ML-DFT-HSE06 predicts that Be-site Cu (CuBe) in LiBeN (lithium beryllium nitride) (P2₁/c, No. 14) (remark: further charges may be stable) has a charge-state transition level (1+/0) referenced to the VBM of 0.40 eV.
ML-DFT-r2SCAN predicts that amorphous Co–Hf–Si–B (42 at.% Co, 40 at.% Hf, 7 at.% Si and 11 at.% B) (remark: a learned potential made the glass) has a ΔE_form of -0.26 eV/atom.
ML-DFT-HSE06 predicts that CdSc4Hf(AsO4)6 (C2) has an estimated band gap of 5.44 eV.
ML-r2SCAN with HSE06 band edges predicts that Cl on O's site in V2Te2O9 (P21/c) (remark: further charges may be stable) has a charge-state transition level (1+/0) referenced to the VBM of 2.15 eV.